Estimated by a model fitted to DFT

Compound, Method, Remark, Ideal work of separation [J/m²]
film of LuRh₂ (111) on LaNi₂ (111), ML-r2SCAN+rVV10, -, 3.86
film of Mo₃Si (110) on cubic HfO₂ (110), ML-r2SCAN+rVV10, this method failed a lab check: work of separation, 2.21
film of TiO (001) on CoSb₃ (110), ML-r2SCAN+rVV10, this method failed a lab check: work of separation, 2.09
film of ZnAl₂S₄ (110) on InGaP₂ (100) [zincblende (110)], ML-r2SCAN+rVV10, -, 0.66